Machine-learning estimates, not calculations

estimated HSE06 gives a complex of carbon replacing a fluorine atom and a chromium atom at an interstitial site in CaF2 (Fm-3m) a binding energy for C_F(0) + Cr_i(+1) → C_F–Cr_i(+1) of 2.66 eV.
estimated HSE06 predicts that the 1NN complex of the Ba_Ga substitutional defect with Mg at a site normally held by Ga in InGaZnO4 (P2/m) (an ordered alloy) has a binding energy (positive if they attract) (between neutral defects) of 1.02 eV.
ML-estimated HSE06 predicts that the 1NN complex of the W_Hf substitutional defect with an interstitial Cu atom in polar orthorhombic HfO2 has a binding energy (positive if they attract) (W_Hf(-1) + Cu_i(-1) → W_Hf–Cu_i(-2)) of 1.13 eV.
surrogate HSE06 predicts that a complex of As on the Al site and Zn replacing an Al atom in wurtzite AlN has a binding energy (positive if they attract) (Fermi level at mid-gap) of 1.19 eV.
ML-predicted HSE06 predicts that a nearest-neighbor pair of In replacing a Zr atom and Ca replacing a Zr atom in monoclinic ZrO2 has a binding energy of the -1 complex of 0.57 eV.
ML-predicted hybrid DFT (HSE06) gives I on O's site next to interstitial vanadium (V, which isn't a vacancy) in α-Al2O3 (R-3c) a binding energy (positive if they attract) (I_O(+1) + vanadium_i(+1) → I_O–vanadium_i(+2)) of 0.02 eV.
estimated HSE06 gives the nearest-neighbour pair of the P-on-In substitution and an extra Ni atom between lattice sites in zinc-blende InP a pair binding energy for a Fermi level at the valence band's top of -0.38 eV.
estimated HSE06 predicts that Al substituting for Si directly beside Sc on the Si sublattice in low quartz (SiO2) has a charge-conserving binding energy for Al_Si(-1) + Sc_Si(-1) → Al_Si–Sc_Si(-2) of -1.26 eV.